| Compound | Symmetry | Method | Density of electronic states at εF [per eV per atom] |
|---|---|---|---|
| Cu4Pt5Mg | P4/mmm | ML-r²SCAN | 0.55 |
| Ba3AuGa | Fmmm | ML-r²SCAN | 0.8 |
| rhombohedral BaLa2MgZn4 | #166 | ML-r²SCAN | 0.63 |
| triclinic Cu2AuSiSe4 | #1 | ML-r²SCAN | 0.67 |
| orthorhombic P8AuGe5 | #38 | ML-r²SCAN | 0.18 |
| orthorhombic PBi3 | #25 | ML-r2SCAN+rVV10 | 0.09 |
| Ti2Ga4CoSn6Pt7 | Pmm2 | ML-r²SCAN | 0.35 |
| Ba2Rh3RuZn4 | P-4m2 | ML-r²SCAN | 0.48 |